Surrogate-model predictions

With ML-estimated r²SCAN+rVV10, we obtain for a Pd(100) (Fm-3m)/Sb2S3(101) (Pnma) junction (remark: this method failed a lab check: work of separation) a work of separation of 2.4 J/m².
With ML-estimated r²SCAN+rVV10, we obtain for a NdPt2(100) (Fd-3m)/TiSi2(010) (Cmcm) junction a work of separation of 3.5 J/m².